A fitted model's guesses for materials that may not exist (not calculations).

We ran ML-r2SCAN on RbRhOsPt6 (P312) and found that its magnetic transition temperature from mean-field theory (MFT) is 119 K. We ran ML-r2SCAN+rVV10 on the orthorhombic BeSiN2(010)/orthorhombic Te2SO7(110) interface and found that its interface dipole barrier is -0.21 eV. When MgZn3Ni2 (C2/m) is calculated with ML-r2SCAN, the ħω_p,min is 3.99 eV. When MnNa3F7 (Cm) is calculated with ML-r2SCAN+U+rVV10 shifted to the HSE06 gap, the long-wavelength refractive-index anisotropy is 0.0270. We ran ML-HSE06 on AgGaBaS3 (Pnma) and found that its average volume per atom is 24.2 A^3/atom. We ran ML-r2SCAN on La3Al11Ga4Co3 (P42/mmc) and found that its abs. cross section per particle volume (small sphere in water, 700–1350 nm) is 4.03 μm²/μm³. We ran ML-r2SCAN on Zr6ScMg (P4/mmm) and found that its predicted SOC-corrected band gap is 0.00 eV. We ran ML-r2SCAN+rVV10 on the CeO2(110)–Co(0001) interface and found that its interlayer distance at the interface is 1.70 angstrom. We ran ML-r2SCAN on the TaLaSb(110) surface (I4/mmm) and found that its scalar surface stress ½ Tr f (positive if tensile) is 1.07 N/m. When NpBa2K3S6 (P-6) is calculated with ML-r2SCAN+rVV10 shifted to the HSE06 gap, the threshold energy for direct absorption of 1 per micrometer is 2.02 eV. We ran ML-r2SCANh on ordered Ti0.75Zr0.25O2 (P3m1) and found that its predicted direct band gap is 3.98 eV. We ran ML-r2SCAN on SrAs2O6 (P-31m) and found that its electron effective mass me* along the c direction is 0.56 m_0. We ran ML-r2SCAN+U on VS9H4P2 (C2/m) and found that its magnetic transition temperature from mean-field theory (MFT) is 10.9 K. When TaAg3O2S2 (Cmm2) is calculated with ML-r2SCAN and r2SCAN+rVV10, the frequency of the highest polar LO mode is 819 cm⁻¹. When MoGd3O6 (R-3) is calculated with ML-r2SCAN+U shifted to the HSE06 gap, the V-number is 23.1. We ran ML-r2SCAN+rVV10 on Ga4MnMg3Ba2S12 (P-4) (absolute temperature 300 K) and found that its phonon frequency below which 90% of the heat is carried is 112 cm⁻¹.